Estimated by a model fitted to DFT

| Formula | Theory | Remark | Work of separation [J/m²] |
|---|---|---|---|
| film of NiGe(001) on NiO(100) | ML-predicted r2SCAN+rVV10 | this method failed a lab check: work of separation | 1.07 |
| Pm-3m TbHg(110) on Pm-3m VRh3(100) | ML-predicted r2SCAN+rVV10 | - | 3.58 |
| film of SnO(001) on Cu2ZnGeSe4(001) | ML-predicted r2SCAN+rVV10 | - | 0.62 |
| film of CuSe2(010) on hexagonal Co(0001) | ML-predicted r2SCAN+rVV10 | - | 2.32 |